All values below are estimates from a machine-learned model of what the named method would give, not calculations or measurements. Some random noise has been added.

Using estimated r2SCAN, we find that the segregation energy for an interstitial Ru atom at the junction of amorphous Al0.6Si0.4O1.7 and Si(001) (remark: an idealized interface; a learned potential made the glass) is about -0.1 eV.
The estimated HSE06 value of the pairwise binding energy for the nearest-neighbour configuration of Co occupying one W site and an empty W lattice site in monolayer WSe2 (remark: all defects neutral) is about 0.6 eV.
Within estimated r2SCAN+rVV10, the work of separation for a layer of TiN(001) on a substrate of TiO2(100) (rutile structure) with a sheet density of 9.9e14 Mn atoms per cm² sandwiched between them (remark: this method failed a lab check: a work of adhesion's change between two substrates) comes to about 2.2 J/m².
Estimated HSE06 binding energy (cost of moving the two defects far apart, all species neutral) for a single Au interstitial directly beside Si at a site normally held by O in ZrO2 (P21/c): about 1.42 eV.
For reference, the estimated r2SCAN+rVV10 relaxed interfacial work of separation for the Mg(0001)/CrB-type YSi(010) junction incorporating 4.1e14 atoms/cm² of O (remark: this method has passed no lab check, and failed one on pairs that react) is about 1.41 J/m².
The estimated r2SCAN+rVV10 result for the interfacial work of separation of Pd(111) on MgAl2O4(001) (spinel structure) with F at 0.67 monolayer coverage between them (remark: this method failed a lab check: a work of adhesion's change between two substrates) is 1.1 J/m².
The estimated HSE06 data give the neutral-interstitial binding energy for a single N interstitial attached to the dopant-decorated vacancy Ga3V in germanium as about 4.9 eV.
The estimated r2SCAN+rVV10 functional places the separation energy per unit area (after relaxation, impurity kept on the side that minimizes the energy) for an interface holding a sheet density of 1.4e15 H atoms per cm² between Sn(100) and Sc-ended ScB2(0001) (aluminium diboride structure) (remark: this method has passed no lab check, and failed one on pairs that react) at about 0.8 J/m2.
Within estimated HSE06, the complex binding energy (sum of the two neutral formation energies minus that of the neutral pair) for a defect pair in bulk 2H-MoS2 with the Ta_i defect next to the Cu interstitial comes to 0.33 eV.
The estimated HSE06 prediction for the defect-pair binding energy of the defect formed when a vacant O site captures interstitial Cl in Si2N2O (remark: all defects neutral) is 6.2 eV.
For reference, the estimated HSE06 interstitial binding energy (relative to the existing neutral cluster and a distant neutral interstitial, positive if bound) for a cluster of three Bi substituted next to a vacancy in germanium with an extra H atom between lattice sites attached is 2.2 eV.
With exchange and correlation described by estimated r2SCAN, the interface segregation energy (referenced to the dopant inside the semiconductor, negative if the best interface site attracts it) for the Ni interstitial at the boundary between SiGe(001) and a film of Cr (remark: an idealized interface) is about -1.82 eV.
The estimated HSE06 data give the interstitial binding energy (relative to the existing neutral cluster and a distant neutral interstitial, positive if bound) for a single Nb interstitial attached to the vacancy-dopant cluster Si2V in Ge as 3.34 eV.
Here the work of adhesion (energy per area to part the interface into relaxed surfaces, leaving the impurity where the energy is lower) for the Cu3Au(111)/fluorite-type CaF2(111) interface with 1.1e15 S atoms per square centimetre (remark: not checked against measurements) is given by estimated r2SCAN as 0.1 J/m2.
According to estimated HSE06, the trapping energy (energy released when the neutral cluster binds one more neutral interstitial) for an interstitial Cl atom added to the dopant-decorated vacancy C3V in Si (Fd-3m) equals 5.1 eV.
When an extra S atom between lattice sites located at the Si(111)/W (bcc) boundary (remark: an idealized interface) is treated with estimated r2SCAN, the interface segregation energy (lowest-energy interface site minus semiconductor bulk site) is -2.5 eV.
